Estimated by a model fitted to DFT

Q: What does ML-r2SCAN+rVV10 give for Al(110) grown on Ho(10-10)?
A: The W_sep is 2.68 J/m2.